Estimates, from a fitted model

ML-estimated mean atomic volume [Å³]
Pr2TaVO8: 14.04
Ba2La0.75Nd0.25SbO6: 16.10
Rb3YV2O8: 17.56
ordered Zn0.5Cd0.5Se2Hf2N2: 17.84
Br3I: 35.4
C2CoCu2S6: 19.26
Y2Te3O12: 12.67
KMn5FeP4H10O24 (space group C2/c, no. 15): 10.03
K9Tl4O3: 30.2
Y2NBr3 (space group C2/m, no. 12): 25.6
Nb2SB0.75Cr0.25 (space group P63/mmc): 14.30
EuFe2F9: 13.81
Ti3W2Se4Cl8O2: 23.2
Cs2NaGaF6: 17.18
GdGa2Cu9: 13.60
Ce8As2S15: 24.1
Cs2ScO4: 20.0
GeH6C5Br3N: 15.67
YSb5S4O20: 14.57
Rb3B6ClO10: 13.77
Ba2V4Te2H2O17: 13.93
Al2H2STe2O11: 11.39
SrWO3: 12.68
SbCSeI11 (space group P21/c, no. 14): 41.4
Na2OSe2Sr: 23.3
SmGdZn6Ga: 18.59
La3Si7Pd2: 19.58
CoSF: 13.74
Sc2Mo3O12: 17.22
Li6Zn3Fe4O12: 9.70
H2Rb0.2K0.8MnF6: 12.58
CaTiZnO4: 12.24